Calculated results with some random noise added

At the approximate HSE level, a C dopant on an O site next to a Ge dopant on an Al site in alpha-Al2O3 (remark: C_O–Ge_Al(+3) has rearranged away from the named sites) shows an E_bind for (C_O-Ge_Al) (q = +3) formed from C_O (q = +2) + Ge_Al (q = +1) (positive if bound) of 0.57 eV.

According to approximate HSE, substitutional Ge next to substitutional Se in Si-I has an E_bind for (Ge_Si-Se_Si) (q = +1) formed from Ge_Si (q = 0) + Se_Si (q = +1) (positive if bound) of 0.39 eV.

According to approximate HSE, a C dopant on an O site next to a F dopant on an O site in HfZrO4 [Pc] (chemically ordered alloy) (remark: the host may rearrange around C_O–F_O(+7); C_O–F_O(+7) may not be converged; the host may rearrange around C_O(+6); C_O(+6) may not be converged) has an E_bind for (C_O-F_O) (q = +7) formed from C_O (q = +6) + F_O (q = +1) (positive if bound) of -1.46 eV.

According to approximate HSE, an O dopant on a N site next to a Zr dopant on an Al site in w-AlN has a (2+/+) double donor level above the valence band of 3.62 eV.

At the approximate r²SCAN level, Si-vacancy-assisted migration of Si-site N in 4H-SiC (+1 charge state) (remark: In r2SCAN a form with the empty site further from the guest, or the host further rearranged, lies up to 0.9 eV below the lowest compact form; In r2SCAN the search met a form with two or more host atoms on other elements' sites, 7.3 eV under the path's top; The program warned of excitonic_instability at the lowest form or on the highest hop, so an electronic state may not be the lowest; At the highest saddle the closed shell isn't the lowest electronic state) shows an energy barrier for migration within the (0 0 1) plane of 6.33 eV.

At the approximate HSE level, migration of the Cu interstitial in wurtzite GaN (+1 charge state) shows an energy barrier for migration within the (0 0 1) plane of 0.9 eV.

At the approximate HSE level, a Ge dopant on a Si site next to a S dopant on an O site in α-quartz SiO2 shows an E_bind for (Ge_Si-S_O) (q = -1) formed from Ge_Si (q = -1) + S_O (q = 0) (positive if bound) of 0.7 eV.

According to approximate HSE, Ga on Ge's site next to Ga on Ge's site in rutile GeO2 [P42/mnm] has an E_bind for Fermi energy at the valence band edge (positive if bound) of 0.18 eV.